A fitted model's guesses for known or invented materials (not first-principles results):

[ML-r²SCAN] BaSr(O2)2 [C2/m]: E_f = -2.06 eV/atom
[ML-r²SCAN] Y6TiVSi6C2 [Pm], Si and Y on each other's sites, charge: 0: total energy change on exchanging the positions of two nearby atoms = 4.78 eV
[ML-r²SCAN+rVV10 with HSE06 band edges] Pm-3m Ca3BiN(110) on P31c Si3N4(10-10): valence-band offset (Ca₃BiN minus Si₃N₄) = 2.67 eV
[ML-r²SCAN+rVV10] NaLiSi10O21 [P-1]: G = 30.7 GPa
[ML-r²SCAN+rVV10 with HSE06 band edges] HfO₂(001) (Pbca) on an orthorhombic Ca₃GeO(001) substrate: valence-band offset (HfO₂ minus Ca₃GeO) = -5.59 eV
[ML-r²SCAN+rVV10 with HSE06 band edges] tetragonal MgF₂(100) on a cubic CaS(100) substrate, lattice match 2: valence-band offset (MgF₂ minus CaS) = -5.43 eV
[ML-r²SCAN+rVV10] GdNbSiN₄ [#14]: me* = 1.61 m_e
[ML-r²SCAN+rVV10] I4/mcm KInTe2(110) on I-4 Cu2ZnSnS4(001), fit 2 (remark: this method failed a lab check): separation work = 0.66 J/m2
[ML-r²SCAN+rVV10 with HSE06 band edges] Pnnm RuP2(101) on I4/mmm Ba3In2O6(001): valence-band offset (RuP₂ minus Ba₃In₂O₆) = 1.71 eV
[ML-r²SCAN] La₇YbZnNiCl₁₇(010) slab [#6], from the bulk band edges: E_vac − E_VBM = 3.41 eV
[ML-r²SCAN+rVV10 with HSE06 band edges] tetragonal HfSiS(001)/hexagonal CuScO₂(11-20) (remark: this method failed a lab check): Schottky barrier height for electrons = 2.71 eV
[ML-r²SCAN+D3] glassy Ge₂₅Te₇₅ (remark: a learned potential made the glass): estimated gap without tail states = 0.91 eV
[ML-HSE06 + spin-orbit coupling] SiGe (Ge fraction 0.75)/SiSn (Sn fraction 0.09375) heterojunction (substrate: Si(110)) (remark: this method failed a lab check): valence-band offset (Si₀.₂₅Ge₀.₇₅ minus Si₀.₉₀₆₂₅Sn₀.₀₉₃₇₅) = 0.40 eV
[ML-r²SCAN] Mn3Ir [Pm-3m]: mean linear CTE at room temperature = 11.1 ppm/°C
[ML-r²SCAN+rVV10 with HSE06 band edges] P63mc CdSe(11-20) on P-4m2 CdZnTe2(100) [zincblende (110)]: valence-band offset (CdSe minus CdZnTe₂) = -0.73 eV
[ML-r²SCAN] intermetallic Np₂Pt₂Sn [#127]: E_f = -0.91 eV/atom